F2NbO4V in P21 was studied in ML-r2SCAN+rVV10, where its formation energy equals -2.88 eV/atom. Within ML-r2SCAN+rVV10, Pd(001) on TiSi2(111) (C49 structure) (remark: this method failed a lab check) is found to have a work of separation of 4.33 J/m². Within ML-r2SCAN with hybrid band edges, amorphous Y0.6Al0.4O1.5 on Ge (remark: a learned potential made the glass; this method failed a lab check) is found to have an electron barrier of 2.76 eV. Cl on O's site in BaLa2IrO6(O2) in P2/m (in the growth that favours it most) was studied in ML-r2SCAN with HSE06 band edges (remark: further charges may be stable), where its formation energy with Fermi level in mid gap equals 1.70 eV. Within ML-r2SCAN+rVV10, amorphous Sb43Se32S25 (remark: a learned potential made the glass) is found to have a formation energy of -0.19 eV/atom. Within ML-r2SCAN meta-GGA, the (0 0 1) surface plane of AuLa2Si in P21/m is found to have a work function of 2.24 eV. The (4 0 -1) surface plane of B3Pd16 in C2/c was studied in ML-r2SCAN meta-GGA, where its surface energy equals 1.66 J/m2. The (1 1 0) surface plane of CCa2Co in I-42d was studied in an ML model of the study of adsorption in HSE06+D4 (starting from r2SCAN's structures), where its adsorption energy of O by HSE06+D4 equals -2.22 eV. an orthorhombic Cr3C2(001) contact to cubic PbSe(100) was studied in ML-r2SCAN+rVV10 with HSE06 band edges (remark: this method failed a lab check), where its electron barrier equals -0.26 eV. A tellurium vacancy (V_Te) in Ag3Al3Se4Te2 in P4/mmm (in the growth limit that most favours this defect) was studied in ML-r2SCAN with HSE06 band edges (remark: further charges may be stable), where its formation energy with Fermi level in mid gap equals 1.91 eV. Hf-terminated HfB2(0001) covered by Ba(110) was studied in ML-r2SCAN+rVV10 (remark: this method failed a lab check), where its work of separation equals 1.81 J/m². Bi2O3(010) covered by TiN(001) was studied in ML-r2SCAN+rVV10 with HSE06 band edges, where its electron barrier equals 0.55 eV. Within ML-r2SCAN+rVV10, a pair of In_Sb and Sb_In antisite defects in InSbTe3 in R3m (charge: 0) is found to have an energy to exchange two nearby atoms of 0.00 eV. a crystalline Mo3NbN4 gate on amorphous Al2O3 was studied in ML-r2SCAN meta-GGA (remark: a learned potential made the glass), where its unrelaxed work of separation equals 1.53 J/m². CaRbS3Sc in P21/m was studied in ML-r2SCAN+rVV10, where its mean electron effective mass equals 0.73 m_e. Within ML-r2SCAN meta-GGA, a-SiO2/a-HfO2 (oxide layer: 75% Dy + 25% In) (remark: a learned potential made the glass; this method failed a lab check; the HfO2 is largely crystalline) is found to have a threshold shift of -0.316 V.